Neural-network predictions (not first-principles results):

Calculations on MgRu on amorphous HfO2 with ML-DFT-r2SCAN (remark: a learned potential made the glass; this method failed a lab check) yield a metal gate effective work function of 3.4 eV. Calculations on Tb vacancy in Tb2MgTiO6 (P21/c) with ML-r2SCAN with HSE06 band edges (remark: further charges may be stable; 4f levels left out) yield an acceptor ionization energy (0/−1) of 1.3 eV. Calculations on the hexagonal BaAgSb (10-10)/cubic BaS (100) interface with ML-r2SCAN+rVV10 with HSE06 band edges yield a valence band offset (film relative to the substrate) of 2.5 eV. Calculations on monoclinic La2CrSbO6(10-2) (P2_1/c) (from the bulk band edges) with ML-r2SCAN+U yield an ionisation energy of 3.7 eV.